Machine-learning estimates, not calculations

monoclinic ZrHfO₄ (Pc), La_Zr–Li_Zr complex, ordered alloy; ML-predicted HSE06 hybrid DFT; binding energy for neutral pair from neutral constituents (isolated defects minus complex) 1.36 eV
m-HfO₂, La_Hf–Fᵢ complex; ML-predicted HSE06 hybrid DFT; binding energy for La_Hf (q = 0) + Fᵢ (q = +1) → (La_Hf–Fᵢ) (q = +1) (isolated defects minus complex) 1.68 eV
theta-Al₂O₃, Mn_Al–Zn_Al complex; surrogate HSE06 hybrid DFT (remark: shallow levels aren't counted); (-1/-2) defect level above the top of the valence band 3.89 eV
alpha-quartz GeO2 (P3121), Cl on O's site next to Y on Ge's site; ML-predicted HSE06 hybrid DFT; binding energy for Cl_O (q = +1) + Y_Ge (q = -1) → (Cl_O–Y_Ge) (q = 0) (isolated defects minus complex) 1.4 eV
cubic C (Fd-3m), As_C–Beᵢ complex; surrogate HSE06 hybrid DFT (remark: shallow levels aren't counted); (+2/+1) defect level above the top of the valence band 2.03 eV
bixbyite In2O3 (Ia-3), Cd on In's site next to Nb on In's site; estimated HSE06 hybrid DFT; binding energy for Fermi level in the middle of the gap (isolated defects minus complex) 1.01 eV
zinc-blende InP (F-43m), Hf_In–Fᵢ complex; ML-predicted HSE06 hybrid DFT (remark: shallow levels aren't counted); (+2/0) defect level above the top of the valence band 0.04 eV
wurtzite GaN, Mg_Ga–Na_Ga complex; surrogate HSE06 hybrid DFT; binding energy for Mg_Ga (q = 0) + Na_Ga (q = 0) → (Mg_Ga–Na_Ga) (q = 0) (isolated defects minus complex) 0.82 eV
3C-SiC, Re_C–Kᵢ complex; ML-predicted HSE06 hybrid DFT (remark: shallow levels aren't counted); (+3/+2) defect level above the top of the valence band 0.9 eV
diamond cubic Si, nitrogen at a substitutional site adjacent to the vanadium interstitial; ML-predicted HSE06 hybrid DFT; binding energy for Fermi level at the valence band maximum (isolated defects minus complex) 0.99 eV
cubic Y₂O₃ (Ia-3), substitutional phosphorus on the oxygen site adjacent to the vanadium interstitial; ML-estimated HSE06 hybrid DFT; binding energy for Fermi level at the conduction band minimum (isolated defects minus complex) 0.48 eV
zinc-blende AlAs (F-43m), Na_Al–Si_Al complex; ML-predicted HSE06 hybrid DFT (remark: shallow levels aren't counted); (0/-1) defect level above the top of the valence band 0.47 eV
beta-Si3N4 (P63/m), Ca on Si's site next to Ca on Si's site; ML-estimated HSE06 hybrid DFT (remark: shallow levels aren't counted); (-2/-3) defect level above the top of the valence band 2.59 eV
alpha-quartz SiO₂ (P3₂21), Re_Si–Zn_Si complex; ML-estimated HSE06 hybrid DFT; binding energy for Re_Si (q = +2) + Zn_Si (q = 0) → (Re_Si–Zn_Si) (q = +2) (isolated defects minus complex) 2.17 eV
rhombohedral LaAlO3 (R-3c), Nb on La's site next to interstitial Ni; surrogate HSE06 hybrid DFT; binding energy for Nb_La (q = -1) + Niᵢ (q = 0) → (Nb_La–Niᵢ) (q = -1) (isolated defects minus complex) 1.2 eV
zinc-blende ZnS, Snᵢ migration, charge state +4; ML-r2SCAN meta-GGA; migration barrier 1.94 eV